Approximate values: calculated results with some random noise added.

Within the approximate r²SCAN approximation, the dopant–vacancy binding energy (positive for a bound pair) for Mn migration by the vacancy mechanism in Ag (Fm-3m, fcc, on Ag's site, paired with a vacancy of Ag) takes the value about 0.06 eV.
Approximate HSE06 with spin–orbit coupling E_seg relative to the bulk for Sb_Si at the a-Ti0.50(Si,Ge)0.50/Si0.5Ge0.5 interface (layer 1, site 5, neighbors: 4 Ti + 2 Si, wide sample 4): about -0.6 eV.
Density functional theory with approximate r²SCAN puts the band offset VBM(In0.5Al0.5As) − VBM(InP) for the interface of In0.5Al0.5As on InP(001) at about 0.26 eV.
In the case of vacancy-mediated Ga diffusion on the Sn sublattice in tin(IV) oxide (SnO2) (P42/mnm, rutile, q = -5) (remark: r2SCAN's barrier changed by -0.32 eV from the smaller supercell to the larger, so it may not be converged in the cell's size; The guest and the vacancy have formal charges of one sign, so they may repel, and be kept together only by the definition), the migration barrier along [0 0 1] from approximate HSE is 2.39 eV.
For AlAs on (001) GaAs with Sb substitution for As at the interface (areal density 0.78 × 10¹⁴ cm⁻²), we find the approximate r²SCAN band offset shift (AlAs − GaAs) to be about 0.01 eV.
In approximate HSE, the association energy for neutral defects (positive = bound) associated with a substitutional Ca impurity at the Ga site complexed with an O monovacancy in beta-gallium sesquioxide is about 1.92 eV.
Property: association energy for neutral defects (positive = bound); system: Sn on Zn's site next to a vacancy of O in wurtzite ZnO (P63mc); approximate HSE value: about 0.8 eV.
If approximate HSE is used for a substitutional N impurity at the O site complexed with a substitutional N impurity at the O site in alpha-quartz germanium(IV) oxide, the resulting association energy for n-type limit, E_F = E_c (positive = bound) is about -0.03 eV.
